Machine-learning estimates, not calculations

compound, symmetry, case, theory, remark, result
HfO2, Pca21, extra Cu atom between lattice sites adjacent to a single Mo atom replacing Hf, estimated HSE06, shallow levels aren't counted, transition level above valence band (-1/-2) 4.88 eV
4H-SiC, -, complex of a carbon interstitial and a chromium atom at an interstitial site, ML-predicted HSE06, -, "binding energy, neutral complex from neutral partners 3.14 eV"